Values estimated by a neural network (not calculations).

Task: estimate the ML-r2SCAN+rVV10 result for a-Al<sub>0.52</sub>Ta<sub>0.48</sub>O<sub>1.98</sub> (remark: a learned potential made the glass).
Answer: density 5.89 g/cm³

Task: estimate the ML-r2SCAN result for FeB4 on GaSb(001).
Answer: interface energy 1.63 J/m²

Task: estimate the ML-r2SCAN+rVV10 with HSE06 band edges result for Fm-3m PbTe(110) on P-4m2 AlGaAs2(100) [zincblende (110)], fit 2.
Answer: valence offset (film less substrate) -0.02 eV

Task: estimate the ML-r2SCAN result for crystalline In on amorphous Al2O3 with 7 O/nm² between them (remark: a learned potential made the glass).
Answer: unrelaxed work of separation 2.61 J/m²

Q: What does ML-r2SCAN with HSE06 band edges give for Si incorporated on the N sublattice (Si<sub>N</sub>) in VBa<sub>2</sub>N<sub>3</sub> (Cmce) (remark: further charges may be stable)?
A: The transition level above valence band (+1/0) is 0.90 eV.

Task: estimate the ML-DD-r2SCANH with spin-orbit coupling result for YAsO4 (Pnma).
Answer: estimated band gap 7.79 eV

Q: What does ML-r2SCAN+rVV10 give for AlRuLaN (P4/nmm)?
A: The shear modulus is 54 GPa.

Task: estimate the ML-r2SCAN+rVV10 with HSE06 band edges result for the PtTe/ML ZrNCl junction (remark: this method failed a lab check).
Answer: electron barrier 0.29 eV

Task: estimate the ML-r2SCAN+rVV10 result for RuAl(110) on Al2SiO5(001) (andalusite structure) (remark: this method failed a lab check).
Answer: work of separation 1.04 J/m²

Q: What does ML-r2SCAN+rVV10 give for a (001)-oriented surface of SnCdAg<sub>2</sub> (P4/mmm)?
A: The surface energy is 0.79 J/m².

Task: estimate the ML-r2SCAN with HSE06 band edges result for the Ca vacancy (VCa) in CdCaSe<sub>2</sub> (Pnma) (at the allowed chemical potentials that minimize its formation energy) (remark: further charges may be stable).
Answer: formation energy with Fermi level in mid gap 0.52 eV

Task: estimate the ML-r2SCAN result for Y<sub>3</sub>NTe<sub>3</sub> (P2<sub>1</sub>/c).
Answer: formation energy -1.79 eV per atom